About these data: all values are estimated by a machine-learned model of the named method and are neither calculated nor measured. Some random noise has been added.

In estimated r2SCAN+rVV10, the relaxed work of adhesion associated with an interface holding an amount of B equivalent to 0.50 ML between Os(0001) and B-type pentoxide-type Nb2O5(111) (remark: this method failed a lab check: a work of adhesion's change between two substrates) is 2.3 J/m².
The estimated r2SCAN result for the energy of segregation (dopant at the optimal interface site minus dopant in the semiconductor) of Co at an interstitial site at the interface between K and Si(001) (remark: an idealized interface) is -1.09 eV.
Within the estimated r2SCAN approximation, the dopant segregation energy (positive if the dopant prefers the semiconductor interior to every interface site) for interstitial Ru at the interface between amorphous Ho0.7Si0.3O1.41N0.16 and Ge(001) (remark: an idealized interface; a learned potential made the glass) takes the value -1.8 eV.
At the estimated HSE06 level, the trap binding energy (last interstitial only, all species neutral, positive if trapped) for a vacant site bordered by four Bi in substitutional positions in Ge (Fd-3m) after capturing interstitial Pt is 1.3 eV.
As for ZrSi on Ge(001) with the W_i defect at the interface (remark: an idealized interface), the segregation energy (energy change on moving the dopant from inside the semiconductor to its most stable interface site) with estimated r2SCAN comes out at about -4.2 eV.
For the defect-pair binding energy of the As monovacancy immediately neighbouring interstitial B in zinc-blende GaAs (remark: all defects neutral), estimated HSE06 yields 4.4 eV.
This section concerns the centre in ZrO2 resulting from the capture of an extra Li atom between lattice sites by a vacancy left by a missing Zr atom, whose binding energy (energy released when two neutral defects form a neutral pair) in estimated HSE06 is about 5.9 eV.
For C on the O sublattice adjacent to the Se-on-O substitution in MgO (Fm-3m), estimated HSE06 gives the pair stabilization energy (energy saved by combining two neutral defects into a neutral complex) as 0.8 eV.
For reference, the estimated HSE06 binding energy for the F_i defect paired with the V_O defect at nearest-neighbour distance in Sc2O3 (remark: all defects neutral) is about 6.92 eV.
Next is one Ni atom in an interstitial position attached to the dopant-decorated vacancy MgV in Si, where estimated HSE06 puts the trap binding energy (last interstitial only, all species neutral, positive if trapped) at 2.4 eV.
The short answer is that the estimated r2SCAN dopant segregation energy (best interface site relative to the semiconductor interior, negative if the interface is preferred) for one C atom in place of a host Si atom placed at the Fe3Si (D03)-on-SiGe(110) interface (remark: an idealized interface) is -0.5 eV.
Estimated HSE06 predicts the pair binding energy for the first-neighbour pair formed by one Zr atom in place of a host Si atom and the Pd_i defect in HfSiO4 (I41/amd) (remark: all defects neutral) to be 1.3 eV.
The estimated r2SCAN relaxed work of adhesion for an overlayer of Cr(110) on NbN(110) (rock salt structure) with Cr at a dose of 3.1e14 cm^-2 at the buried interface (remark: not checked against measurements) is 3.90 J/m2.
For reference, the estimated r2SCAN interfacial work of separation (both surfaces relaxed, impurity retained by the one that binds it more strongly) for a film of Cr(110) on NbN(110) (rock salt structure) with 3.1e14 H atoms per square centimetre at the interface (remark: not checked against measurements) is about 3.53 J/m².
For TiN(001) on zinc blende-type SiC(110) with 6.5e14 Al atoms per square centimetre where the two meet (remark: this method failed its lab check), the relaxed work of separation at the estimated r2SCAN+rVV10 level of theory is 1.4 J/m2.
Result for the complex formed when an extra Nb atom between lattice sites joins the vacancy-dopant cluster Te2V in germanium, estimated HSE06 level, trapping energy (energy released when the neutral cluster binds one more neutral interstitial): 2.3 eV.
